YPdBi in F-43m / ML-DFT-r2SCAN / plasma frequency 0.69 eV
Ba3TeS2 in P-3m1 / ML-DFT-HSE06 / clamped-ion dielectric permittivity ε(∞) 4.71
I4/mmm Ba3In2O6 (001) on top of Fm-3m BaO (100), fit 2 / ML-r2SCAN+rVV10 (remark: this method failed a lab check) / W_sep 0.96 J m⁻²
Ir2CoZn9 in P4/mmm / ML-DFT-r2SCAN / heat of formation -0.17 eV per atom
Fm-3m Al (100)/Pmn2_1 Cu2HgSiS4 (010) contact / ML-r2SCAN+rVV10 with HSE06 band edges (remark: this method failed a lab check) / φBn 0.28 eV
CaVH2O in I4/mcm / ML-DFT-r2SCAN / effective mass of electrons 1.40 m_e
Sc4Ni3Si in Pmm2 / ML-DFT-r2SCAN / plasma frequency 3.20 eV
(10-10)-oriented Sc3ZnAlS7 surface in P6_3, from the bulk band edges / ML-DFT-r2SCAN / VBM depth below vacuum 6.16 eV